# Approximate values from a learned model (not calculations)

Ti$_2$HfSr$_3$O$_9$ in Pmm2, hafnium-on-titanium antisite defect, at the allowed chemical potentials that minimize its formation energy
functional: ML-r2SCAN with HSE06 band edges
remark: further charges may be stable
energy of formation for net charge +2 with the electron chemical potential at the VBM: -0.32 eV

titanium cobalt antimonide (TiCoSb) in F-43m, substitutional silicon impurity at the antimony site, at the allowed chemical potentials that minimize its formation energy
functional: ML-r2SCAN with HSE06 band edges
remark: further charges may be stable
energy of formation for net charge +2 with the electron chemical potential at the VBM: 1.04 eV

barium telluride (BaTe) in F-43m, tellurium-on-barium antisite defect, at the allowed chemical potentials that minimize its formation energy
functional: ML-r2SCAN+rVV10 with HSE06 band edges
remark: further charges may be stable
energy of formation for net charge +2 with the electron chemical potential at the VBM: 0.67 eV

BaZnSbTe4 in C2/m, Ba on Te's site, in the growth that favours it most
functional: ML-r2SCAN with HSE06 band edges
remark: further charges may be stable
energy of formation for net charge +2 with the electron chemical potential at the VBM: 1.39 eV

Be4As2Te in I-4m2, Te on As's site, in the growth that favours it most
functional: ML-r2SCAN with HSE06 band edges
remark: further charges may be stable
energy of formation for net charge +2 with the electron chemical potential at the VBM: 0.41 eV

hexagonal yttrium indium oxide in P6$_3$cm, substitutional manganese impurity at the yttrium site, at the allowed chemical potentials that minimize its formation energy
functional: ML-r2SCAN with HSE06 band edges
remark: further charges may be stable
energy of formation for net charge +2 with the electron chemical potential at the VBM: -0.62 eV

ordered Al$_{0.25}$Ga$_{0.75}$As in P-43m, arsenic-on-aluminum antisite defect, at the allowed chemical potentials that minimize its formation energy
functional: ML-r2SCAN+rVV10 with HSE06 band edges
remark: further charges may be stable
energy of formation for net charge +2 with the electron chemical potential at the VBM: 0.18 eV

CuLa$_3$O$_5$ in P2$_1$/c, substitutional iron impurity at the lanthanum site, at the allowed chemical potentials that minimize its formation energy
functional: ML-r2SCAN with HSE06 band edges
remark: further charges may be stable
energy of formation for net charge +2 with the electron chemical potential at the VBM: 0.70 eV